Estimated by a model fitted to DFT

estimated r2SCAN+rVV10 gives the GaSb(100)/ScNiSb(100) interface an ideal work of separation of 2.29 J m-2.